{"formula": "vanadium disulfide/1L molybdenum ditelluride contact", "xc": "ML-r2SCAN+rVV10 with HSE06 band edges", "remark": "this method failed a lab check", "n-type Schottky barrier [eV]": 1.30}
{"formula": "Mg2RhPt", "sg": "Fm-3m", "case": "(100) surface", "xc": "ML-RPBE", "RPBE adsorption energy of H [eV]": -0.62}
{"formula": "indium phosphide channel with a Zr₀.₆Al₀.₄O₁.₈ dielectric", "xc": "ML-r2SCAN with hybrid band edges", "remark": "a learned potential made the glass; this method failed a lab check", "conduction band offset (CBO, Zr₀.₆Al₀.₄O₁.₈ relative to InP) [eV]": 2.46}
{"formula": "OsCaSr₂O₆", "sg": "P2₁/c", "xc": "ML-r2SCAN+U", "remark": "without LO-TO splitting", "highest-frequency Γ mode without LO–TO splitting [cm⁻¹]": 775}
{"formula": "magnesium germanium diphosphide (MgGeP₂)", "sg": "I4̄2d", "case": "point defect H(P)", "xc": "ML-r2SCAN with HSE06 band edges", "remark": "further charges may be stable", "transition level ε(0/−1) measured from the VBM [eV]": 1.32}
{"formula": "Ca2Pb", "sg": "C2/m", "case": "(310) surface", "xc": "ML-r2SCAN", "surface energy σ [J/m²]": 0.63}
{"formula": "Ag2Zr3OBr12", "sg": "R-3m", "xc": "ML-r2SCAN", "me* [mₑ]": 4.4}
{"formula": "Cr₆TaSc₆C₃", "sg": "P4mm", "xc": "ML-r2SCAN, quasi-harmonic to first order", "direction-averaged linear expansion coefficient αL(300 K) computed with the r2SCAN functional [×10⁻⁶ K⁻¹]": 7.8}
{"formula": "Ru₃MgLi₂O₈", "sg": "P4₃32", "xc": "ML-r2SCAN", "predicted band gap [eV]": 0.23}
{"formula": "lanthanum phosphate (010) covered by tin (100)", "xc": "ML-r2SCAN+rVV10", "remark": "this method failed a lab check", "work of separation W_sep [J/m²]": 0.38}
{"formula": "Ga₂Ni₅(001) surface", "sg": "I4/mmm", "xc": "ML-LDA", "surface energy σ [J/m²]": 2.18}
{"formula": "SnCuPt₂(110) surface", "sg": "I4/mmm", "xc": "an ML model of the study of adsorption in HSE06 (starting from r2SCAN's structures)", "HSE06 adsorption energy of F [eV]": 0.26}
{"formula": "Sn₉Ag₈ReMg₆La₃", "sg": "Imm2", "xc": "ML-r2SCAN", "predicted band gap [eV]": 0.00}
{"formula": "Cs2GeZn2S4", "sg": "C2/m", "xc": "ML-r2SCAN+rVV10", "me* [mₑ]": 0.53}
{"formula": "Ca₂AsI (101̄4) grown on Ca₃BiN (110)", "xc": "ML-r2SCAN+rVV10 with HSE06 band edges", "valence band lineup (Ca₂AsI measured from Ca₃BiN) [eV]": -1.51}
{"formula": "Pb₂BaS₄", "sg": "P2₁/m", "case": "point defect Cl(S)", "xc": "ML-DD-RSH-CAM", "remark": "further charges may be stable", "transition level ε(0/−1) measured from the VBM [eV]": 1.36}